Calculated results with some random noise added

{"compound": "α-Al2O3", "system": "C on Al's site next to Mg on Al's site", "method": "approximate HSE06", "remark": "C_Al–Mg_Al(-6) can rearrange into a lower defect; C_Al–Mg_Al(-6) has rearranged away from the named sites; the host may rearrange around C_Al–Mg_Al(-6); some electrons of C_Al–Mg_Al(-6) may be the host's own; C_Al–Mg_Al(-6) may not be converged; the host may rearrange around C_Al(-3)", "binding energy (positive if they attract) (C_Al(-3) + Mg_Al(-1) + 2 e⁻ → C_Al–Mg_Al(-6)) [eV]": 0.12}
{"compound": "4H-SiC", "system": "nearest-neighbor pair of a Mg_Si substitution and a Ge_Si substitution", "method": "approximate HSE06", "association energy for Ge_Si(0) + Mg_Si(-1) → Ge_Si–Mg_Si(-1) [eV]": 0.21}
{"compound": "monoclinic HfO2", "space_group": "P21/c", "system": "oxygen interstitial beside a sulfur atom occupying an oxygen site", "method": "approximate HSE06", "remark": "S_O–O_i(+2) has rearranged away from the named sites", "energy released by the reaction S_O(+2) + O_i(0) → S_O–O_i(+2) [eV]": 3.55}
{"compound": "Hf0.5Zr0.5O2 in hafnia's polar orthorhombic form, with Hf and Zr in alternate (001) planes", "system": "La_Hf-Ta_Hf complex", "method": "approximate HSE06", "binding energy (positive if they attract) (La_Hf(-1) + Ta_Hf(+1) → La_Hf–Ta_Hf(0)) [eV]": 0.68}
{"compound": "diamond cubic Si", "space_group": "Fd-3m", "system": "1NN complex of Se occupying one Si site with In occupying one Si site", "method": "approximate HSE06", "association energy for In_Si(-1) + Se_Si(+2) → In_Si–Se_Si(+1) [eV]": 1.15}
{"compound": "monoclinic ZrO2", "system": "Ca substituting for Zr next to Mg substituting for Zr", "method": "approximate HSE06", "remark": "the host may rearrange around Ca_Zr–Mg_Zr(0); the host may rearrange around Ca_Zr(0)", "complex binding energy for total charge 0 [eV]": 0.87}
{"compound": "alpha-GaN", "system": "nearest-neighbor pair of a Ge_Ga substitution and substitutional aluminum on the gallium sublattice", "method": "approximate HSE06", "binding energy with the Fermi level at the conduction band's bottom [eV]": -0.19}